Output of a DFT surrogate for possibly hypothetical materials.

Crystal	Space group	Method	Result
As$_4$La$_2$Pd$_3$Si	No. 115	ML-r2SCAN	N(E$_F$) 0.32 per eV per atom
CMnW	No. 157	ML-r2SCAN	V/N 11 Å^3/atom